The standard ML-estimated melting point T_m of MgAl2 (P63/mmc) is 910 K.